# ML estimates (not calculations)

Crystal, Symmetry, Functional, Estimated band gap Eg [eV]
C4H4Cl4O4Pb3, Pbcn, ML-HSE06 hybrid DFT, 4.67
Na2CdTeS, Ima2, ML-DD-RSH-CAM with spin-orbit coupling, 2.75
hexagonal Ca3LiK5Ge6Sb12, "P-62m, hexagonal", ML-HSE06 hybrid DFT, 0.28
monoclinic Mg2BN2Cl, "C2/c, monoclinic", ML-HSE06 hybrid DFT, 4.60